Surrogate-model predictions

With ML-HSE06, we obtain for a complex of a Br-for-O substitution and a Li-for-Al substitution in θ-Al$_{2}$O$_{3}$ a pairing energy (Br$_{\mathrm{O}}^{1+}$ + Li$_{\mathrm{Al}}^{0}$ -> (Br$_{\mathrm{O}}$-Li$_{\mathrm{Al}}$)$^{1+}$, energy released on pairing) of 2.41 eV.
Calculations on As diffusing interstitially in β-Si$_{3}$N$_{4}$ (space group P6$_{3}$/m) (q=+3) with ML-r2SCAN yield a migration barrier of 0.35 eV.
Calculations on interstitial Ni next to interstitial vanadium (V, which isn't a vacancy) in ceria (CeO2) (space group Fm-3m) with ML-HSE06 yield a pairing energy (neutral defects, energy released on pairing) of 0.66 eV.
With ML-HSE06, we obtain for a complex of a K-for-Hf substitution and Mn in an interstitial position in monoclinic HfZrO$_{4}$ (space group Pc) (long-range-ordered alloy) a pairing energy (K$_{\mathrm{Hf}}^{3-}$ + Mn$_{\mathrm{i}}^{0}$ -> (K$_{\mathrm{Hf}}$-Mn$_{\mathrm{i}}$)$^{3-}$, energy released on pairing) of 0.43 eV.
Calculations on Cl on N's site next to Ge on Ga's site in wurtzite GaN (space group P63mc) with surrogate HSE06 yield a pairing energy (E$_{F}$ = E$_{v}$ + E$_{g}$/2, energy released on pairing) of -1.36 eV.
With ML-estimated HSE06, we obtain for F on O's site next to Sb on Si's site in α-quartz SiO2 (space group P3221) a pairing energy (F$_{\mathrm{O}}^{1+}$ + Sb$_{\mathrm{Si}}^{1-}$ -> (F$_{\mathrm{O}}$-Sb$_{\mathrm{Si}}$)$^{0}$, energy released on pairing) of 3.85 eV.
Calculations on the N–vacancy pair moving on the As sublattice in zinc blende AlAs (space group F$\bar{4}$3m) (q=+1) with ML-predicted r2SCAN yield a migration barrier of 2.67 eV.
With estimated HSE06, we obtain for a complex of a Ga-for-Cd substitution and a Sb-for-Cd substitution in cubic CdTe a pairing energy (Ga$_{\mathrm{Cd}}^{1+}$ + Sb$_{\mathrm{Cd}}^{1+}$ -> (Ga$_{\mathrm{Cd}}$-Sb$_{\mathrm{Cd}}$)$^{2+}$, energy released on pairing) of -0.15 eV.
With ML-estimated HSE06, we obtain for a complex of a Cl-for-O substitution and K in an interstitial position in beta-Ga$_{2}$O$_{3}$ a pairing energy (neutral defects, energy released on pairing) of -0.37 eV.
With ML-HSE06, we obtain for a complex of a B-for-Si substitution and N in an interstitial position in 4H-SiC (space group P6$_{3}$mc) a pairing energy (E$_{F}$ = E$_{v}$ + E$_{g}$/2, energy released on pairing) of 1.66 eV.
Calculations on F on O's site next to interstitial Cr in monoclinic HfO2 (space group P21/c) with estimated HSE06 (remark: shallow levels aren't counted) yield a charge-state transition level (1+/0) referenced to the VBM of 4.51 eV.
Calculations on a complex of a K-for-Sn substitution and C in an interstitial position in tetragonal SnO with ML-predicted HSE06 yield a pairing energy (K$_{\mathrm{Sn}}^{1-}$ + C$_{\mathrm{i}}^{2+}$ -> (K$_{\mathrm{Sn}}$-C$_{\mathrm{i}}$)$^{1+}$, energy released on pairing) of 0.89 eV.
With estimated HSE06, we obtain for a complex of a C-for-O substitution and Be in an interstitial position in zircon-type ZrSiO$_{4}$ a pairing energy (C$_{\mathrm{O}}^{1-}$ + Be$_{\mathrm{i}}^{2+}$ -> (C$_{\mathrm{O}}$-Be$_{\mathrm{i}}$)$^{1+}$, energy released on pairing) of 2.15 eV.
With estimated HSE06, we obtain for a complex of an Ag-for-In substitution and a N-for-O substitution in bixbyite In$_{2}$O$_{3}$ (remark: shallow levels aren't counted) a charge-state transition level (3+/2+) referenced to the VBM of 1.23 eV.
With estimated HSE06, we obtain for a complex of a Sn-for-Zr substitution and N in an interstitial position in monoclinic ZrO$_{2}$ a pairing energy (E$_{F}$ = E$_{v}$ + E$_{g}$/2, energy released on pairing) of 0.24 eV.
Calculations on the Ta–vacancy pair moving on the La sublattice in hexagonal La$_{2}$O$_{3}$ (space group P$\bar{3}$m1) (q=-2) with estimated r2SCAN yield a migration barrier of 2.06 eV.